Estimated by a model fitted to DFT

[ML-estimated r2SCAN+rVV10] Ce(111) on Y-ended YB2(0001) (aluminium diboride structure) (remark: this method has passed no lab check, and failed one on pairs that react): interface separation energy = 1.79 J m⁻²
[ML-estimated r2SCAN+rVV10] Ag(111) on LiYF4(101) (scheelite structure) (remark: this method failed a lab check: a work of adhesion's change between two substrates): interface separation energy = 0.39 J m⁻²
[ML-estimated r2SCAN+rVV10] Al(110) on top of SiO2(110) [I-42d] (remark: this method failed a lab check: work of separation): work of separation per unit area = 1.65 J m⁻²
[ML-estimated r2SCAN+rVV10] Al(001) on KCl(110) (rock salt structure) (remark: this method failed a lab check: a work of adhesion's change between two substrates): interface separation energy = 0.33 J m⁻²
[ML-estimated r2SCAN+rVV10] Tl(0001) on top of Sr3P4(010) (remark: this method failed a lab check: work of separation): work of separation per unit area = 0.67 J m⁻²
[ML-estimated r2SCAN+rVV10] In(101) on a Sr-terminated SrHfO3(101) substrate (remark: this method failed a lab check: a work of adhesion's change between two substrates): interface separation energy = 0.71 J m⁻²
[ML-estimated r2SCAN+rVV10] P4/nmm BaHCl(001) on Pnma CaSc2O4(001): work of separation per unit area = 0.59 J m⁻²
[ML-estimated r2SCAN+rVV10] Ag(111) on an Y2SiO5(−111) substrate (remark: this method failed a lab check: a work of adhesion's change between two substrates): interface separation energy = 0.8 J m⁻²
[ML-estimated r2SCAN+rVV10] Nb2Se(001) on top of Cu(100): work of separation per unit area = 1.64 J m⁻²
[ML-estimated r2SCAN+rVV10] SrNbO3(010) on top of InGaN2(100) [wurtzite (11-20)] (remark: this method failed a lab check: work of separation): work of separation per unit area = 2.66 J m⁻²
[ML-estimated r2SCAN+rVV10] Mo2N(001) on top of CuSe2(101): work of separation per unit area = 2.54 J m⁻²
[ML-estimated r2SCAN+rVV10] Pm-3n Mo3Si(100) on Pnna GeAsSe(001) (remark: this method failed a lab check: work of separation): work of separation per unit area = 2.14 J m⁻²
[ML-estimated r2SCAN+rVV10] TbHg(100) on top of tetragonal BaTiO3(110) (remark: this method failed a lab check: work of separation): work of separation per unit area = 2.09 J m⁻²
[ML-estimated r2SCAN+rVV10] La2BiO2(101) on top of Ta2Si(101): work of separation per unit area = 1.88 J m⁻²
[ML-estimated r2SCAN+rVV10] Au(111) on top of LuMg(111): work of separation per unit area = 3.62 J m⁻²
[ML-estimated r2SCAN+rVV10] TaAs2(10-1) on top of Cr3Si(100): work of separation per unit area = 2.62 J m⁻²